Estimates for ideal, clean interfaces

[ML-predicted r²SCAN+rVV10] hexagonal Be (0001)/tetragonal CoSn₂ (110): work of separation = 1.8 J/m²
[ML-predicted r²SCAN+rVV10] D03-ordered Fe₃Al (100)/matlockite-type PbBrF (001) (remark: this method failed a lab check: work of separation): work of separation = 0.8 J/m²